Estimates for ideal, clean interfaces

crystal, method, remark, work of separation [J m⁻²]
TbMg (110) (Pm-3m)/Mg2Si (110) (Fm-3m), ML-predicted r2SCAN+rVV10, this method failed a lab check: work of separation, 1.53
Ti6O (0001) (P-31c)/ScS (100) (Fm-3m), ML-predicted r2SCAN+rVV10, -, 2.35
I4/mmm Pt2Si(101) on P63/mmc ScTe(10-13), ML-predicted r2SCAN+rVV10, -, 2.71
Mo3B2 (110) (P4/mbm)/AlP (110) (F-43m), ML-predicted r2SCAN+rVV10, this method failed a lab check: work of separation, 3.08
Pnma IrSi(010) on Im-3m Cr(111), ML-predicted r2SCAN+rVV10, -, 3.98
HfGe2 (010) (Cmcm)/Y6WO12 (10-11) (R-3), ML-predicted r2SCAN+rVV10, this method failed a lab check: work of separation, 1.55
Mg (10-10) (P6_3/mmc)/SrTl (110) (Pm-3m), ML-predicted r2SCAN+rVV10, -, 1.22
Fddd RuAl2(001) on P-3m1 Sm2O2S(0001), ML-predicted r2SCAN+rVV10, -, 1.35
PtGe2 (010) (Pnnm)/PdHg (110) (P4/mmm), ML-predicted r2SCAN+rVV10, -, 1.87
NiSi2 (111) (Fm-3m)/Bi2Te2S (0001) (R-3m), ML-predicted r2SCAN+rVV10, this method failed a lab check: work of separation, 0.42
CaGe2O5 (010) (P-1)/WS2 (0001) (P6_3/mmc), ML-predicted r2SCAN+rVV10, -, 0.27
P42/nmc ZrO2(101) on Cmcm CaSO4(001), ML-predicted r2SCAN+rVV10, -, 0.83
Ta4AlC3 (0001) (P6_3/mmc)/Cu3Ge (100) (Pmmn), ML-predicted r2SCAN+rVV10, -, 4.04
Pm-3m LuMg(111) on Fm-3m BaF2(111), ML-predicted r2SCAN+rVV10, this method failed a lab check: work of separation, 1.11
Re (0001) coating on SrHfO3 (001), ML-predicted r2SCAN+rVV10, this method failed a lab check: a work of adhesion's change between two substrates, 1.62
Pbcn FeAl3Si2(100) on I4/mmm La2BiO2(103), ML-predicted r2SCAN+rVV10, -, 1.34
Fm-3m ScSe(100) on I4/mcm Ta2B(101), ML-predicted r2SCAN+rVV10, -, 2.73
Fm-3m Au(111) on Pnma GdAlO3(001), ML-predicted r2SCAN+rVV10, this method failed a lab check: work of separation, 0.96
Be (0001) coating on tetragonal zirconia-structured ZrO2 (001), ML-predicted r2SCAN+rVV10, this method failed a lab check: a work of adhesion's change between two substrates, 1.02
W (100) (Im-3m)/BaZrN2 (001) (P4/nmm), ML-predicted r2SCAN+rVV10, this method failed a lab check: work of separation, 1.59
NbGa3 (101) (I4/mmm)/Nb5Ge3 (110) (I4/mcm), ML-predicted r2SCAN+rVV10, -, 3.89
NiAl (110) (Pm-3m)/Cr2AlC (10-10) (P6_3/mmc), ML-predicted r2SCAN+rVV10, -, 2.36
Fd-3m YPt2(100) on P-3m1 Sc2C(10-10), ML-predicted r2SCAN+rVV10, -, 3.39
P63/mmc Cr2AlC(0001) on P63/mmc WSe2(0001), ML-predicted r2SCAN+rVV10, this method failed a lab check: work of separation, 1.54